Estimates, from a fitted model

Table. ML-estimated energy of formation [eV/atom].
FeBrO: -1.3
MgHBrO: -1.9
LaAgSe2: -1.5
Fe3Ir: -0.07
YbTl3: -0.31
Cr6O11: -2.1
In0.9Ga0.1N: -0.14
Bi2TiCuO6: -1.8